Neural-network predictions for possibly hypothetical materials (not calculations):

| crystal | space group | case | theory | remark | result |
|---|---|---|---|---|---|
| glassy Al-Li-B-O (cation ratio Al:Li:B = 62:33:5) | - | - | ML-r2SCAN with HSE06's shift | a learned potential made the glass; this method failed a lab check | estimated optical band gap Eg from the Tauc plot 5.6 eV |
| SrTi5O11 | No. 123 | interstitial H atom | an ML model of the study of a defect (r2SCAN, against HSE06's band edges) | further charges may be stable | defect formation energy (DFE) with EF at the center of the band gap, under defect-favoring growth conditions -0.3 eV |